Estimated by a model fitted to DFT

At the estimated r2SCAN+rVV10 level, P63/mmc Co(10-10) on I41/amd YSi2(103) shows a work per unit area to separate the interface into two free surfaces of 3.2 J/m^2.
At the estimated r2SCAN+rVV10 level, the tetragonal TeO2(101)/α-AlAsO4(0001) interface shows a work per unit area to separate the interface into two free surfaces of 1.23 J/m^2.
At the estimated r2SCAN+rVV10 level, the cubic RhSi(111)/benitoite-type BaTiSi3O9(0001) interface (remark: this method failed a lab check: work of separation) shows a work per unit area to separate the interface into two free surfaces of 1.68 J/m^2.
According to estimated r2SCAN+rVV10, Fm-3m Ag(100) on Fm-3m Mg2Ge(110) (remark: this method failed a lab check: work of separation) has a work per unit area to separate the interface into two free surfaces of 1.62 J/m^2.
According to estimated r2SCAN+rVV10, I4/mmm Rb2HgO2(110) on R-3m KPrS2(0001) has a work per unit area to separate the interface into two free surfaces of 0.4 J/m^2.
At the estimated r2SCAN+rVV10 level, the L12 VIr3(100)/hexagonal Tm(10-10) interface shows a work per unit area to separate the interface into two free surfaces of 4.86 J/m^2.
According to estimated r2SCAN+rVV10, the cubic CoSi2(110)/α-W(100) interface has a work per unit area to separate the interface into two free surfaces of 4.89 J/m^2.
According to estimated r2SCAN+rVV10, the tetragonal MoO2(001)/rhombohedral MgCN2(01-12) interface (remark: this method failed a lab check: work of separation) has a work per unit area to separate the interface into two free surfaces of 1.05 J/m^2.
According to estimated r2SCAN+rVV10, the cubic MgPd(110)/cubic CoSi2(111) interface has a work per unit area to separate the interface into two free surfaces of 2.65 J/m^2.
At the estimated r2SCAN+rVV10 level, the tetragonal Sn(110)/trigonal SrMg2As2(10-11) interface (remark: this method failed a lab check: work of separation) shows a work per unit area to separate the interface into two free surfaces of 0.68 J/m^2.
According to estimated r2SCAN+rVV10, AgMg(110) on PdSi(011) (MnP structure) (remark: this method has passed no lab check, and failed one on pairs that react) has a reversible work per unit area to separate the interface into two free surfaces of 2.25 J/m^2.
According to estimated r2SCAN+rVV10, the anti-ThCr2Si2-type Gd2BiO2(001)/orthorhombic LaRh(010) interface has a work per unit area to separate the interface into two free surfaces of 1.76 J/m^2.
At the estimated r2SCAN+rVV10 level, Pb(111) on LaInO3(100) (orthorhombic perovskite structure) (remark: this method failed a lab check: a work of adhesion's change between two substrates) shows a reversible work per unit area to separate the interface into two free surfaces of 0.82 J/m^2.
According to estimated r2SCAN+rVV10, I4/mmm In(110) on P21 HfZrO4(001) [ferroelectric hafnia (100)] (remark: this method failed a lab check: work of separation) has a work per unit area to separate the interface into two free surfaces of 0.54 J/m^2.
At the estimated r2SCAN+rVV10 level, the tetragonal Cu2ZnGeS4(110)/orthorhombic Sc2S3(001) interface shows a work per unit area to separate the interface into two free surfaces of 0.87 J/m^2.
At the estimated r2SCAN+rVV10 level, the orthorhombic ZrPtGe(100)/TiSi2(010) [Fddd] interface shows a work per unit area to separate the interface into two free surfaces of 3.27 J/m^2.
At the estimated r2SCAN+rVV10 level, Zr(0001) on V-terminated V3Si(111) (A15 structure) (remark: this method has passed no lab check, and failed one on pairs that react) shows a reversible work per unit area to separate the interface into two free surfaces of 4.1 J/m^2.
According to estimated r2SCAN+rVV10, the cubic NiMnSb(100)/triclinic Nb2Se9(001) interface (remark: this method failed a lab check: work of separation) has a work per unit area to separate the interface into two free surfaces of 2.07 J/m^2.
According to estimated r2SCAN+rVV10, the orthorhombic PtGe(011)/L21 Co2FeAl(111) interface has a work per unit area to separate the interface into two free surfaces of 3.3 J/m^2.
At the estimated r2SCAN+rVV10 level, the cubic Si(100)/rhombohedral Ba3As2O8(01-12) interface shows a work per unit area to separate the interface into two free surfaces of 1.12 J/m^2.
At the estimated r2SCAN+rVV10 level, P6/mmm NbB2(10-11) on Im-3 IrAs3(110) (remark: this method failed a lab check: work of separation) shows a work per unit area to separate the interface into two free surfaces of 1.94 J/m^2.
At the estimated r2SCAN+rVV10 level, the hexagonal Na3Sb(0001)/orthorhombic GeS(100) interface shows a work per unit area to separate the interface into two free surfaces of 0.5 J/m^2.
According to estimated r2SCAN+rVV10, the bcc Na(110)/hexagonal PtSn(10-11) interface has a work per unit area to separate the interface into two free surfaces of 1.83 J/m^2.
At the estimated r2SCAN+rVV10 level, the MAX-phase Zr2InN(10-10)/tetragonal TaAs(001) interface shows a work per unit area to separate the interface into two free surfaces of 2.14 J/m^2.